Output of a DFT surrogate for possibly hypothetical materials

formula; functional; remark; VBM of the film relative to the substrate [eV]
Fdd2 PtF4(010) on P42/mnm MgF2(101); ML-r²SCAN+rVV10 with HSE06 band edges; -; 1.65
P4/nmm PrOI(001) on P-3m1 La2O3(01-11); ML-r²SCAN+rVV10 with HSE06 band edges; 4f levels left out; -0.87
I4/mmm Bi2O2Se(112) on I4mm BaSrTi2O6(110) [perovskite (100)]; ML-r²SCAN+rVV10 with HSE06 band edges; -; 1.51
TaBO4(100)/CaSO4(001) heterojunction; ML-r²SCAN+rVV10 with HSE06 band edges; -; 0.03
CaTiO3(010)/MgO2H2(0001) heterojunction; ML-r²SCAN+rVV10 with HSE06 band edges; -; 1.08
La2O2S(0001)/CaCO3(10-14) heterojunction; ML-r²SCAN+rVV10 with HSE06 band edges; -; 1.43
cubic C(111)/InSe(0001) [P6_3/mmc] heterojunction; ML-r²SCAN+rVV10 with HSE06 band edges; -; -1.12
NdS2(100)/TiO2(100) [P4_2/mnm] heterojunction; ML-r²SCAN+rVV10 with HSE06 band edges; 4f levels left out; 2.19
R-3 ZnSnF6(01-12) on I-4 Cu2ZnSnS4(001), fit 3; ML-r²SCAN+rVV10 with HSE06 band edges; -; -5.35
SrTe(100)/tetragonal BaTiO3(100) heterojunction; ML-r²SCAN+rVV10 with HSE06 band edges; -; 2.88
C2/c Lu2SiO5(11-1) on F-43m GaP(110); ML-r²SCAN+rVV10 with HSE06 band edges; -; -2.88
KH(100)/As2Te3(001) heterojunction, fit 2; ML-r²SCAN+rVV10 with HSE06 band edges; -; -0.69
SrN6(011)/ZrOS(110) heterojunction; ML-r²SCAN+rVV10 with HSE06 band edges; -; -0.64
K3Sb(0001)/KDyS2(0001) heterojunction; ML-r²SCAN+rVV10 with HSE06 band edges; 4f levels left out; 2.16
Li2O(111)/hexagonal CdS(10-10) heterojunction; ML-r²SCAN+rVV10 with HSE06 band edges; -; -0.27
rhombohedral Ga2O3(0001)/CaTe(100) heterojunction; ML-r²SCAN+rVV10 with HSE06 band edges; -; -3.34
GaSb(100)/PdSe2(001) heterojunction; ML-r²SCAN+rVV10 with HSE06 band edges; -; 0.48
BaMg2As2(0001)/K2MgH4(001) heterojunction; ML-r²SCAN+rVV10 with HSE06 band edges; -; 1.99
MgPSe3(0001)/YTaO4(001) heterojunction; ML-r²SCAN+rVV10 with HSE06 band edges; -; 1.79
I-42d ZnSnAs2(101) on I-4 ZnIn2Se4(100); ML-r²SCAN+rVV10 with HSE06 band edges; -; 1.00
BaTe(100)/K2Pt(110) heterojunction; ML-r²SCAN+rVV10 with HSE06 band edges; -; -0.19
RbSmSe2(10-14)/rhombohedral Al2O3(0001) heterojunction, fit 2; ML-r²SCAN+rVV10 with HSE06 band edges; 4f levels left out; 2.47
ZnSe2(100)/cubic La2O3(110) heterojunction; ML-r²SCAN+rVV10 with HSE06 band edges; -; 1.64
MgF2(101)/SrF2(111) heterojunction; ML-r²SCAN+rVV10 with HSE06 band edges; -; -0.09